crystal  symmetry  method  free-carrier plasma frequency [eV]
Ac3GeS2  C2/c  ML-r2SCAN meta-GGA  3.31